Formula & Space group & Case & Functional & Remark & Result \\
\hline
monolayer SnSe2 on ZrSiSe & - & - & ML-r²SCAN+rVV10 with HSE06 band edges & this method failed a lab check & electron Schottky barrier 0.21 eV \\
Ag(111) on SrO-ended SrTiO3(001) (cubic perovskite structure) & - & - & ML-r²SCAN+rVV10 with HSE06 band edges & - & electron Schottky barrier 1.64 eV \\
Ga6Ni5Ir3Ru4 & Cmmm & - & ML-r²SCAN, from the Fermi surface & - & ⟨ω$_p$⟩ 3.28 eV \\
tetragonal AcLaO$_2$Te & I4mm, no. 107 & 300 K & ML-r²SCAN+rVV10 & - & lattice thermal conductivity κ$_l$ in the absence of isotopic disorder 6.6 W/m-K \\
rhombohedral Al$_4$MgSb$_4$S & R3m, no. 160 & (11$\bar{2}$0)-oriented surface, from the bulk band edges & ML-r²SCAN+rVV10 & - & VBM depth below vacuum 5.05 eV \\
Be$_3$Mo/amorphous hafnium oxide interface, with 2 O/nm² at the interface & - & - & ML-r²SCAN & a learned potential made the glass; this method failed a lab check & effective work function 3.78 eV \\
amorphous SiO$_2$/HfO$_2$ gate stack with YbO_x dipole layer & - & - & ML-r²SCAN & a learned potential made the glass; this method failed a lab check; the HfO2 is largely crystalline & V$_t$ shift -0.253 V \\
Ta solute in Au at 600 K & - & - & ML-r²SCAN & - & grain boundary segregation free energy -0.16 eV \\
film of tetragonal barium peroxide (110) on tetragonal Ba$_2$ZrO$_4$(001) & - & - & ML-r²SCAN+rVV10 with HSE06 band edges & - & valence band offset of BaO$_2$ with respect to Ba$_2$ZrO$_4$ 0.12 eV \\
Ag2BeGeSe4 & I-42m, #121 & at 300 kelvin & ML-r²SCAN+rVV10 & - & lattice thermal conductivity κ$_l$ in the absence of isotopic disorder 1.01 W/m-K \\
PdSi on diamond(110) & - & - & ML-r²SCAN & - & energy per unit interface area 3.92 J m-2 \\
monoclinic Cu$_3$Lu$_5$O$_{12}$ & P2$_1$, no. 4 & 300 K & ML-r²SCAN+U & - & lattice thermal conductivity κ$_l$ in the absence of isotopic disorder 6.5 W/m-K \\
triclinic PbIn$_6$Ca$_3$Se$_9$S$_4$ & P$\bar{1}$, no. 2 & - & ML-HSEsol & - & static k value 19.8 \\
CsNaHfO3 & Cmcm & - & ML-r²SCAN & - & mean linear CTE at room temperature 15.8 ppm/°C \\
TiZn3Sn2Rh6O18 & Cm & Rh vacancy & ML-r²SCAN with HSE06 band edges & further charges may be stable & (+/0) donor level above the valence band 0.45 eV \\
a-(Nb$_2$O$_5$)$_{0.681}$(SiO$_2$)$_{0.202}$(TiO$_2$)$_{0.118}$ & - & - & ML-r²SCAN with HSE06's shift & a learned potential made the glass; this method failed a lab check & estimated Tauc gap 4.21 eV \\
P4/nmm CuMnAs(100) on P3221 CaIr2P2(10-10) & - & - & ML-r²SCAN+rVV10 with HSE06 band edges & this method failed a lab check & electron Schottky barrier 0.48 eV \\
a-Ca$_{10}$Sb$_{50}$Te$_{40}$ (at.%) & - & - & ML-r²SCAN+rVV10 & a learned potential made the glass & ΔE$_f$ -0.14 eV atom⁻¹ \\
C12H16Cl2O3S & P-1 & - & ML-r²SCAN+rVV10 & - & valence-band hole effective mass 12.2 m0 \\
rhombohedral PbSiF$_6$ & R$\bar{3}$m, no. 166 & (11$\bar{2}$0)-oriented surface & ML-r²SCAN+rVV10 & - & surface energy σ 0.39 J m-2 \\
rhombohedral CH$_2$Te & R3m, no. 160 & - & ML-r²SCAN+rVV10 & - & G 6.5 GPa \\
tetragonal Pt$_2$Co$_2$N & I4/mmm, no. 139 & - & ML-r²SCAN & - & estimated band gap 0.00 eV \\
monoclinic Sr$_2$GeO$_4$ & P2$_1$/c, no. 14 & - & ML-HSE06 & - & high-frequency dielectric constant ε$_∞$ 3.11 \\
rhombohedral GdKO$_2$ & R$\bar{3}$m, no. 166 & - & ML-HSE06 & - & high-frequency dielectric constant ε$_∞$ 3.33 \\
triclinic Co$_3$NiN$_2$ & P1, no. 1 & (010)-oriented surface & ML-r²SCAN & - & surface energy σ 1.22 J m-2 \\
Na3Li3Be2H10 & Cc & - & ML-r²SCAN & - & conduction-band effective mass 0.88 m0 \\
MgSc8Nb6Zn & P6/mmm & - & ML-r²SCAN & - & ΔH$_f$ 0.04 eV atom⁻¹ \\
triclinic Na$_4$K$_4$Si$_4$Te$_5$S$_5$ & P$\bar{1}$, no. 2 & Fe substituting for Si (FeSi) & ML-HSE06 & further charges may be stable & (0/-) acceptor level above the valence band 0.71 eV \\
cubic copper(I) chloride (110)/orthorhombic molybdenum trioxide (100) & - & - & ML-r²SCAN+rVV10 & this method failed a lab check & work of separation W$_{sep}$ 0.33 J m-2 \\
PtS & P42/mcm & - & ML-r²SCAN+rVV10 & - & K$_0$ 153 GPa \\
tetragonal BiCu$_2$Y$_5$ & I4/mcm, no. 140 & - & ML-r²SCAN & - & ΔH$_f$ -0.40 eV atom⁻¹ \\
trigonal RhTiCuO$_6$ & P312, no. 149 & - & ML-r²SCAN & - & K$_0$ 173 GPa \\